# Values estimated by a neural network for materials that may not exist (not simulated directly)

ML-r2SCAN predicts that a neutral Ru vacancy defect in TiIrRuGe (space group No. 216) (Ru-rich) has an E_form of -0.32 eV.
ML-r2SCAN predicts that CoVB (space group No. 63) has a bulk modulus of 256 GPa.
ML-r2SCAN predicts that CaTmAu2 (space group Fm-3m) has a bare plasma frequency ω_pl of 6.33 eV.
ML-PBEsol predicts that Fe3W5Mo4 (space group No. 12) has an estimated band gap of 0.00 eV.
ML-r2SCAN+D4 predicts that a (110) slab of CaGa2SiO6 (space group No. 14) has a VBM depth below vacuum of 6.90 eV.
ML-r2SCAN predicts that a (10-10) slab of Zr6Au7Sn6 (space group No. 187) has an E_vac − E_F of 4.47 eV.
ML-r2SCAN with HSE06 band edges gives YZn on Si(111), with segregated S (remark: this method failed a lab check) a Schottky barrier Φ_n of 0.36 eV.
ML-r2SCAN gives Cs2Ta3IO12 (space group No. 212) an elastic shear modulus of 90 GPa.